Estimates for ideal, clean interfaces

P6422 TaSi2(10-10) on Fm-3m PtSn2(110)
functional: ML-estimated r2SCAN+rVV10
work of separation: 2.35 J/m²

Cr(110) on Si-ended CoSi(111) (FeSi structure)
functional: ML-estimated r2SCAN+rVV10
remark: this method has passed no lab check, and failed one on pairs that react
work of separation: 3.93 J/m²

NbSe3(001)/Gd2Ti2O7(110) stack
functional: ML-estimated r2SCAN+rVV10
remark: this method failed a lab check: work of separation
work of separation: 0.4 J/m²

SrNb4O6(001)/CaAg(111) stack
functional: ML-estimated r2SCAN+rVV10
work of separation: 1.91 J/m²

AlP(110)/Bi2Sn2O7(110) stack
functional: ML-estimated r2SCAN+rVV10
work of separation: 1.36 J/m²

Imm2 Cu2GeTe3(121) on Fm-3m Rb2S(111)
functional: ML-estimated r2SCAN+rVV10
remark: this method failed a lab check: work of separation
work of separation: 0.5 J/m²

P63/mmc Co(10-11) on F-43m ErNiSb(110)
functional: ML-estimated r2SCAN+rVV10
remark: this method failed a lab check: work of separation
work of separation: 2.84 J/m²

Bi4Se3(0001)/YGa2(10-11) stack
functional: ML-estimated r2SCAN+rVV10
work of separation: 1.18 J/m²